Estimates from a network trained on simulations (not calculations):

crystal & space group & system & method & result \\
\hline
tetragonal La$_2$HfSnN & P4/mmm, #123 & - & ML-r²SCAN & elastic constant (C12) 53 GPa \\
Li3SbTe3 & Pna21 & (100) surface & ML-r²SCAN & filled surface states above valence top 0.172 eV \\